Estimates, from a fitted model

Table. ML-estimated band gap [electronvolts].
GeSe0.6S0.4: 1.33
AgRbSe3Zr: 1.16
AlBiTe0.9Mo0.1O6: 3.41
BaH9Mn: 2.61
InAs0.97Sb0.03 (F-43m): 0.37
Cu0.32Bi0.6Sb1.4Se3: 0.76
Sr2.4Ba0.6S4 (P42/mbc): 2.69
Hg0.52Cd0.48Te: 0.37